Machine-learning estimates, not calculations

formula & functional & remark & result \\
\hline
Pa-3 RuSe2(100) on F-43m GaSb(100) & ML-predicted r2SCAN+rVV10 & - & separation work 1.41 J/m2 \\
Pd (100) [Fm3̄m]/YB₁₂ (100) [Fm3̄m] & ML-predicted r2SCAN+rVV10 & - & separation work 4.22 J/m2 \\
SiC (100) [F4̄3m]/CaCl₂ (110) [Pnnm] & ML-predicted r2SCAN+rVV10 & - & separation work 1.56 J/m2 \\
Pm-3m FeNi3(100) on Pm-3m ScPd3(100) & ML-predicted r2SCAN+rVV10 & - & separation work 3.89 J/m2 \\
Ti (0001)/IrSi (011) interface & ML-predicted r2SCAN+rVV10 & this method has passed no lab check, and failed one on pairs that react & ideal work of separation (W_sep) 4.7 J/m2 \\
P6/mmm LaGa2(10-12) on Fm-3m Cu(111) & ML-predicted r2SCAN+rVV10 & - & separation work 2.25 J/m2 \\
TmOI (001) [P4/nmm]/CaTiO₃ (010) [Pnma] & ML-predicted r2SCAN+rVV10 & - & separation work 0.45 J/m2 \\
P63/mmc Co(10-11) on Fm-3m Cu(110) & ML-predicted r2SCAN+rVV10 & - & separation work 3.47 J/m2 \\
Fe₃Al (111) [Fm3̄m]/NiS (022̄1) [R3m] & ML-predicted r2SCAN+rVV10 & - & separation work 3.22 J/m2 \\
Cr₅B₃ (101) [I4/mcm]/Ba₃V₂O₈ (011̄2) [R3̄m] & ML-predicted r2SCAN+rVV10 & this method failed a lab check: work of separation & separation work 1.57 J/m2 \\
Sb (0001) [R3̄m]/ScNi₂ (111) [Fd3̄m] & ML-predicted r2SCAN+rVV10 & - & separation work 1.84 J/m2 \\
Nb (110) [Im3̄m]/YB₂ (101̄1) [P6/mmm] & ML-predicted r2SCAN+rVV10 & - & separation work 3.54 J/m2 \\
ZrH₂ (112) [I4/mmm]/TaC (100) [Fm3̄m] & ML-predicted r2SCAN+rVV10 & - & separation work 2.15 J/m2 \\
Tb₂O₂Te (101) [I4/mmm]/TlInS₂ (0001) [P6₃/mmc] & ML-predicted r2SCAN+rVV10 & - & separation work 0.63 J/m2 \\
Ta₂N (112̄1̄) [P3̄1m]/Hf₃Si₂ (100) [P4/mbm] & ML-predicted r2SCAN+rVV10 & - & separation work 3.53 J/m2 \\
Pt (001)/BeO (101̄0) interface & ML-predicted r2SCAN+rVV10 & this method failed a lab check: a work of adhesion's change between two substrates & ideal work of separation (W_sep) 0.86 J/m2 \\